## Cu3MgTe4 (space group P-43m), interstitial Te diffusion, path: the easiest
ML-r2SCAN+rVV10 on a learned potential's paths results
migration barrier Em: 0.3 eV

## YPt2B (space group P6222), Pt migration by the interstitial mechanism, path: the easiest
ML-r2SCAN on a learned potential's paths results
migration barrier Em: 0.5 eV